K at the Ba position in HfBaSi3O9 [P-6c2, no. 188] was studied in ML-DD-RSH-CAM (remark: further charges may be stable), where its charge-state transition level (0/-1) referenced to the VBM equals 2.25 eV.
H vacancy in KTl(BH4)2 [R-3m] was studied in ML-HSE06 (remark: further charges may be stable), where its charge-state transition level (0/-1) referenced to the VBM equals 4.24 eV.
Li at the Ca position in ScCuCaSe3 [P2_1/m, no. 11] was studied in ML-r²SCAN with HSE06 band edges (remark: further charges may be stable), where its charge-state transition level (0/-1) referenced to the VBM equals 0.04 eV.
Within ML-r²SCAN+rVV10 with HSE06 band edges, a Rb vacancy in Rb2SbPH4Cl16 [Pmmn, no. 59] (remark: further charges may be stable) is found to have a charge-state transition level (0/-1) referenced to the VBM of 1.40 eV.
Within ML-r²SCAN+rVV10 with HSE06 band edges, S at the Cl position in TaI2Cl2 [Immm, no. 71] (remark: further charges may be stable) is found to have a charge-state transition level (0/-1) referenced to the VBM of 1.15 eV.
Within ML-DD-RSH-CAM, F vacancy in LiCoF4 [C2/c] (remark: further charges may be stable) is found to have a charge-state transition level (0/-1) referenced to the VBM of 6.68 eV.
Within ML-r²SCAN with HSE06 band edges, Sb at the S position in sulfur trioxide (SO3) [R-3c, no. 167] (remark: further charges may be stable) is found to have a charge-state transition level (0/-1) referenced to the VBM of 2.06 eV.
N at the O position in W2BaTeO9 [P2_1, no. 4] was studied in ML-r²SCAN with HSE06 band edges (remark: further charges may be stable), where its charge-state transition level (0/-1) referenced to the VBM equals 1.63 eV.
Si at the vanadium position in vanadium pentoxide (V2O5) [Pmmn, no. 59] was studied in ML-HSE06 (remark: further charges may be stable), where its charge-state transition level (0/-1) referenced to the VBM equals 2.03 eV.
Hf at the Nb position in niobium pentoxide (Nb2O5) [C2/c, no. 15] was studied in ML-HSE06 (remark: further charges may be stable), where its charge-state transition level (0/-1) referenced to the VBM equals 0.82 eV.
Cu at the Ca position in calcium metasilicate (CaSiO3) [I4_1/a, no. 88] was studied in ML-r²SCAN with HSE06 band edges (remark: further charges may be stable), where its charge-state transition level (0/-1) referenced to the VBM equals 3.69 eV.
Within ML-HSE06, Ni at the Li position in Ag2LiPSe4 [I-4, no. 82] (remark: further charges may be stable) is found to have a charge-state transition level (0/-1) referenced to the VBM of 1.85 eV.
A Ba vacancy in MgBa2As2 [Cmc2_1, no. 36] was studied in ML-HSE06 (remark: further charges may be stable), where its charge-state transition level (0/-1) referenced to the VBM equals 0.17 eV.
Within ML-r²SCAN+rVV10 with HSE06 band edges, Li at the Ca position in ZnCaGe3Se5 [P2/m, no. 10] (remark: further charges may be stable) is found to have a charge-state transition level (0/-1) referenced to the VBM of 0.01 eV.
Within ML-HSE06, C at the Sb position in ordered Ga0.875Al0.125Sb [F-43m, no. 216] (remark: further charges may be stable) is found to have a charge-state transition level (0/-1) referenced to the VBM of 0.02 eV.
A Mg antisite on the F site in Cd2MgTl3F9 [P-3m1, no. 164] was studied in ML-r²SCAN with HSE06 band edges (remark: further charges may be stable), where its charge-state transition level (0/-1) referenced to the VBM equals 3.88 eV.